Calculated results with some random noise added

- cuprite Cu2O, complex of chlorine on the oxygen site and a hydrogen atom at an interstitial site: approximate HSE06 position of the +1/0 level above the VBM 0.49 eV
- orthorhombic Si2N2O, O at a site normally held by N next to one B atom in place of a host Si atom: approximate HSE06 thermodynamic charge transition level (+1/0) from the valence band 0.41 eV
- alpha-quartz SiO2, P at a site normally held by Si and an interstitial F atom on neighbouring sites: approximate HSE06 (remark: P_Si–F_i(0) is lower with its parts further apart; F_i can rearrange into a lower defect) binding energy, neutral complex from neutral partners 5.55 eV
- zircon, ZrSiO4, nearest-neighbor pair of an Al_Si substitution and substitutional Al on the Si sublattice: approximate HSE06 (remark: Al_Si–Al_Si(+2) can rearrange into a lower defect; the host may rearrange around Al_Si–Al_Si(+2)) fixed-charge binding energy (q = +2) 0.44 eV
- h-BN in P63/mmc, Be on B's site next to interstitial H: approximate HSE06 (0/-2) level measured from the valence band maximum 4.17 eV
- anatase TiO2, nearest-neighbour configuration of N on the O sublattice and the Mg_Ti substitutional defect: approximate HSE06 (remark: Mg_Ti–N_O(+5) has rearranged away from the named sites; Mg_Ti–N_O(+5) may not be converged; the host may rearrange around Mg_Ti(+2); the host may rearrange around N_O(+7); N_O(+7) may not be converged) binding energy with the Fermi level at the host's own trapped hole's level 1.03 eV
- diamond (C), substitutional Al on the C sublattice paired with O in place of one C atom: approximate HSE06 neutral complex dissociation energy 5.49 eV
- α-Al2O3, Cl_O-Zr_Al complex: approximate HSE06 binding energy of the pair in charge state +1 0.29 eV